Surrogate-model predictions

1. Cmcm HfTe5(010) on Pm-3m CsPbF3(110): ML-estimated r2SCAN+rVV10 (remark: this method failed a lab check: work of separation) work of interfacial separation 0.22 J/m^2
2. ScSe(100) grown on Ho2O3(100): ML-estimated r2SCAN+rVV10 (remark: this method failed a lab check: work of separation) work of interfacial separation 0.98 J/m^2